Surrogate-model predictions for materials that may not exist.

ML-r²SCAN predicts that W2Fe21C6 in Fm-3m has an estimated band gap of 0.00 eV.

ML-r²SCAN gives Bi₂Co₂TiHf in Pm an estimated band gap of 1.09 eV.